- Hf6RuAs2 (P-62m, no. 189): ML-r2SCAN 12 component of the elastic stiffness tensor in Voigt notation 110 GPa